Estimates for ideal, clean interfaces

[surrogate r²SCAN+rVV10] Au(111)/Mg(10-11) interface: work of separation = 2.54 J/m²
[surrogate r²SCAN+rVV10] Hf2Ge(112)/LiBr(100) interface (remark: this method failed a lab check: work of separation): work of separation = 0.63 J/m²
[surrogate r²SCAN+rVV10] InGaAs2(100) [zincblende (110)]/SrGd2O4(001) interface: work of separation = 0.64 J/m²
[surrogate r²SCAN+rVV10] Pd2B(110)/RbTbS2(0001) interface (remark: this method failed a lab check: work of separation): work of separation = 0.44 J/m²
[surrogate r²SCAN+rVV10] C2/c Li3TaO4(001) on Fm-3m CrN(100): work of separation = 2.91 J/m²
[surrogate r²SCAN+rVV10] Li2CeP2(0001)/NaBr(100) interface: work of separation = 0.28 J/m²
[surrogate r²SCAN+rVV10] R-3c AlF3(0001) on I-42d CuBSe2(103): work of separation = 0.64 J/m²
[surrogate r²SCAN+rVV10] Yb3Si5(10-11)/hexagonal MoS2(0001) interface (remark: this method failed a lab check: work of separation): work of separation = 0.86 J/m²
[surrogate r²SCAN+rVV10] P-31c Ti3O(0001) on Cmcm ZrSi2(010): work of separation = 5.29 J/m²
[surrogate r²SCAN+rVV10] NbAu2(10-11)/Sn(110) interface: work of separation = 2.18 J/m²
[surrogate r²SCAN+rVV10] Pm-3m NdZn(100) on F-43m CuCl(110) (remark: this method failed a lab check: work of separation): work of separation = 2.16 J/m²
[surrogate r²SCAN+rVV10] PtTe(0001)/Y2BiO2(101) interface: work of separation = 0.89 J/m²
[surrogate r²SCAN+rVV10] ferroelectric orthorhombic HfO2(100)/CaO(100) interface: work of separation = 1.46 J/m²
[surrogate r²SCAN+rVV10] Ti3AlN(110)/TaNi2(001) interface: work of separation = 4.73 J/m²
[surrogate r²SCAN+rVV10] TaB2(0001)/Si(100) interface (remark: this method failed a lab check: work of separation): work of separation = 3.92 J/m²
[surrogate r²SCAN+rVV10] Pb(111) on Mo2C(111) (ζ-Fe2N structure) (remark: this method has passed no lab check, and failed one on pairs that react): work of separation = 2.1 J/m²
[surrogate r²SCAN+rVV10] P4/mmm BaNb7O9(001) on I4/mmm NbGa3(001): work of separation = 1.35 J/m²
[surrogate r²SCAN+rVV10] P42/mnm TaO2(100) on Cmcm SrSn(010): work of separation = 1.13 J/m²
[surrogate r²SCAN+rVV10] Re(10-10)/NbPd3(001) interface: work of separation = 5.46 J/m²
[surrogate r²SCAN+rVV10] I4/mmm TiAl3(001) on Pm-3m Ba3SnO(110): work of separation = 1.12 J/m²
[surrogate r²SCAN+rVV10] P-3m1 TiS2(0001) on Pnma Mg2SiO4(100): work of separation = 0.52 J/m²
[surrogate r²SCAN+rVV10] SiO2(101) [I-42d]/CsO(010) interface: work of separation = 1.18 J/m²
[surrogate r²SCAN+rVV10] ZrNi3(10-10)/SrAgP(0001) interface (remark: this method failed a lab check: work of separation): work of separation = 2.41 J/m²
[surrogate r²SCAN+rVV10] AlAs(110)/CdSiAs2(110) interface: work of separation = 1.66 J/m²